| Compound | Space group | Theory | Formation energy [eV per atom] |
|---|---|---|---|
| ThRh | Immm | ML-DFT-r2SCAN | -0.88 |
| Ac4Ti3O12 | P-42m | ML-DFT-r2SCAN | -3.62 |
| Be2NiO3 | P2/c | ML-r2SCAN+U | -2.38 |
| CaGdCuSe2S | Cmcm | ML-DFT-HSE06 | -1.75 |
| NbNiFeZn | F-43m | ML-DFT-r2SCAN | -0.11 |
| KLaSiO4 | P31c | ML-DFT-r2SCAN | -3.17 |
| LaInOSe2 | P4/nmm | ML-DFT-r2SCAN | -2.03 |
| SrRe3OsSi2 | Amm2 | ML-DFT-r2SCAN | -0.28 |
| Ta5Mn4Pd | P4/mmm | ML-DFT-r2SCAN | -0.08 |
| ErZn4Si2 | Cmmm | ML-DFT-r2SCAN | -0.25 |
| Sc4BiSb2AsSe4 | Cmm2 | ML-DFT-r2SCAN | -1.32 |
| LaTi4Se8 | R-3m | ML-DFT-r2SCAN | -1.51 |